Machine-learning estimates, not calculations

With ML-predicted r²SCAN+rVV10, we obtain for Na(110) bonded to orthorhombic perovskite-type CaSnO3(001) (remark: this method failed a lab check: a work of adhesion's change between two substrates) a work of separation of 1.33 J/m².

Calculations on R-3m LiPb(10-11) on R-3c AlF3(01-12) with ML-predicted r²SCAN+rVV10 (remark: this method failed a lab check: work of separation) yield a work of separation of 0.76 J/m².

With ML-predicted r²SCAN+rVV10, we obtain for RbTmS2(0001) [R-3m] on an AlAs(110) [F-43m] substrate a work of separation of 0.19 J/m².

Calculations on Cu3Sn(100) [Pmmn] on an ErMg(111) [Pm-3m] substrate with ML-predicted r²SCAN+rVV10 yield a work of separation of 2.59 J/m².

With ML-predicted r²SCAN+rVV10, we obtain for Fm-3m Cu(111) on Pm-3m LaSn3(111) a work of separation of 2.23 J/m².

With ML-predicted r²SCAN+rVV10, we obtain for P21/c Pt5Se4(001) on P213 RhSi(100) a work of separation of 1.59 J/m².

Calculations on Hf2S(10-10) [P63/mmc] on a Co(111) [Fm-3m] substrate with ML-predicted r²SCAN+rVV10 yield a work of separation of 2.92 J/m².

Calculations on IrO2(100) [P42/mnm] on a ZnAs(010) [Pbca] substrate with ML-predicted r²SCAN+rVV10 (remark: this method failed a lab check: work of separation) yield a work of separation of 2.27 J/m².

With ML-predicted r²SCAN+rVV10, we obtain for F-43m TiNiSn(110) on R-3m NaHoS2(10-14) a work of separation of 1.14 J/m².

Calculations on VIr3(111) [Pm-3m] on a Sr2NBr(0001) [R-3m] substrate with ML-predicted r²SCAN+rVV10 (remark: this method failed a lab check: work of separation) yield a work of separation of 0.4 J/m².

With ML-predicted r²SCAN+rVV10, we obtain for LiNbO2(0001) [P63/mmc] on a MoSe2(0001) [P63/mmc] substrate a work of separation of 0.65 J/m².

With ML-predicted r²SCAN+rVV10, we obtain for Pd(001) bonded to berlinite-type GaPO4(01−12) (remark: this method failed a lab check: a work of adhesion's change between two substrates) a work of separation of 0.98 J/m².

Calculations on Im-3m Mo(100) on Cmcm SrSn(010) with ML-predicted r²SCAN+rVV10 yield a work of separation of 1.75 J/m².

Calculations on BaO(100) [Fm-3m] on a MgAl2O4(100) [Fd-3m] substrate with ML-predicted r²SCAN+rVV10 yield a work of separation of 1.86 J/m².

Calculations on FePd(101) [P4/mmm] on a MgTa2O6(101) [P42/mnm] substrate with ML-predicted r²SCAN+rVV10 (remark: this method failed a lab check: work of separation) yield a work of separation of 1.08 J/m².

With ML-predicted r²SCAN+rVV10, we obtain for I4/mcm Mo5Si3(110) on F-43m ScNiSb(110) (remark: this method failed a lab check: work of separation) a work of separation of 2.84 J/m².

With ML-predicted r²SCAN+rVV10, we obtain for TiSi(001) [Pnma] on a HoRh(110) [Pm-3m] substrate a work of separation of 2.91 J/m².

Calculations on Zr5Si3(0001) [P63/mcm] on a BiF3(101) [Pnma] substrate with ML-predicted r²SCAN+rVV10 (remark: this method failed a lab check: work of separation) yield a work of separation of 3.11 J/m².

With ML-predicted r²SCAN+rVV10, we obtain for Ba2In2O5(100) [Ima2] on a LaOBr(001) [P4/nmm] substrate a work of separation of 0.91 J/m².

Calculations on Au(001) bonded to TiSi-terminated Mn5Si3-type Ti5Si3(0001) with ML-predicted r²SCAN+rVV10 (remark: this method has passed no lab check, and failed one on pairs that react) yield a work of separation of 2.77 J/m².

With ML-predicted r²SCAN+rVV10, we obtain for Pd(111) bonded to FeSi-type RhSi(001) (remark: this method has passed no lab check, and failed one on pairs that react) a work of separation of 3.63 J/m².

With ML-predicted r²SCAN+rVV10, we obtain for Ni3N(0001) [P6322] on a TlBiTe2(01-12) [R-3m] substrate (remark: this method failed a lab check: work of separation) a work of separation of 2.01 J/m².

With ML-predicted r²SCAN+rVV10, we obtain for Co3O4(110) [Fd-3m] on a BiScO3(010) [Cc] substrate a work of separation of 1.84 J/m².

With ML-predicted r²SCAN+rVV10, we obtain for La(001) bonded to ZrO2-terminated cubic perovskite-type BaZrO3(001) (remark: this method failed a lab check: a work of adhesion's change between two substrates) a work of separation of 1.67 J/m².